Within ML-r2SCAN+rVV10, BaTb2S4 [Cmcm, #63] is found to have an average elastic wave velocity vm of 2.8 km s⁻¹.
BeSnAsP [I212121, #24] was studied in ML-r2SCAN+SOC, where its valence-band spin splitting equals 0.3 meV.
Within ML-HSE06, Ca3GaN3 [Cmcm, #63] is found to have a predicted band-gap energy (incl. SOC) of 1.2 eV.
Within ML-r²SCAN, spinel Li2ZnCl4 is found to have a vib. free energy (600 K) of -141 meV per atom.
Zr8C3NS3 [R-3m] was studied in ML-r²SCAN, where its imaginary part of the interband dielectric function at 0.5 eV equals 54.
Within ML-r2SCAN+rVV10, BaAg2SnPt2S2 [C2, #5] is found to have a pressure derivative of the band gap of -25 meV/GPa.
Within ML-r2SCAN+rVV10, AgCuInGaTe4 [I-4, #82] is found to have an effective hole mass parallel to the ab plane of 0.5 m₀.
Sb2S3 [P31c, #159] was studied in ML-r²SCAN, where its phonon band center equals 156 cm^-1.
Within ML-r²SCAN, BaB2O3(OH)2 [P2/c, #13] is found to have an electronic polarizability volume of 9 Å³ per formula unit.
Within ML-r2SCAN+rVV10 shifted to the HSE06 gap, H34C27SN6O9 [P-1] is found to have a predicted optical absorption onset relative to Eg of 0.03 eV.
Within ML-r2SCAN shifted to the HSE06 gap, M-fergusonite SmNbO4 is found to have a direct absorption edge (α = 1 μm⁻¹) of 5.5 eV.
Within ML-r²SCAN, SrNb2O5 [C2/m, #12] is found to have a Poisson ratio of 0.30.